Estimated by a model fitted to DFT

## α-quartz SiO2 [P3221], Ga on Si's site next to Li on Si's site
ML-estimated HSE06 hybrid DFT results
E_bind (positive = bound) for Ga_Si[-1] + Li_Si[+1] ⇌ (Ga_Si-Li_Si)[0]: 2.02 eV

## monoclinic hafnia, Zr dopant on a Hf site complexed with a H interstitial defect
ML-estimated HSE06 hybrid DFT results
E_bind (positive = bound) for Zr_Hf[0] + H_i[+1] ⇌ (Zr_Hf-H_i)[+1]: 0.01 eV

## zinc-blende gallium(III) arsenide, Na dopant on a Ga site complexed with a Fe interstitial defect
surrogate HSE06 hybrid DFT results
E_bind (positive = bound) for Fermi level at the valence band maximum: 0.78 eV

## cubic boron nitride, C dopant on a N site complexed with a Cu interstitial defect
ML-estimated HSE06 hybrid DFT results
E_bind (positive = bound) for neutral defects: 5.39 eV

## rhombohedral perovskite LAO, Mg dopant on an Al site complexed with an Y dopant on an Al site
ML-HSE06 hybrid DFT results
E_bind (positive = bound) for Fermi level at the conduction band minimum: 0.04 eV

## beta-Si3N4 [P63/m], B on Si's site next to Br on N's site
estimated HSE06 hybrid DFT results
E_bind (positive = bound) for neutral defects: 4.15 eV

## anatase titania [I41/amd], Se dopant on an O site complexed with a vacancy on the Ti sublattice
surrogate HSE06 hybrid DFT results
E_bind (positive = bound) for Se_O[+2] + V_Ti[-4] ⇌ (Se_O-V_Ti)[-2]: 2.47 eV

## cubic zinc telluride, Lu dopant on a Zn site complexed with a Cl interstitial defect
ML-predicted HSE06 hybrid DFT results
E_bind (positive = bound) for neutral defects: 2.44 eV